Learned estimates of DFT results for known or invented materials (not first-principles results)

Crystal, Space group, Functional, Bulk over shear modulus
BiLa12Ni5, #71, ML-r2SCAN, 3.3
Al7FeGa8Ge8Hf8, #119, ML-r2SCAN, 1.5